Approximate values from a learned model for materials that may not exist (not simulated directly).

With ML-r2SCAN with HSE06 band edges, we obtain for Ni2In3 on AlAs (110) (remark: this method failed a lab check) a φBn of 1.0 eV.

Calculations on the (111) surface of ScTa7V24 (space group Fm-3m) with ML-r²SCAN yield a surface energy per unit area of 2.5 J/m^2.

Calculations on triclinic strontium magnesium cobalt sulfide (SrMgCo6S8) (space group P1) with ML-evGW0 yield an estimated bandgap of 1.1 eV.

Calculations on La-site N in rhombohedral lanthanum bismuth telluride (LaBi3Te6) (space group R3m) with ML-HSE (remark: further charges may be stable) yield a charge-state transition level (1-/0) referenced to the VBM of 0.5 eV.